# A fitted model's guesses for materials that may not exist (not calculations)

Calculations on triclinic Ca4CdCl16MgSn2 in P1, no. 1 with ML-r²SCAN+rVV10 shifted to the HSE06 gap yield an Abbe coefficient of 23.9.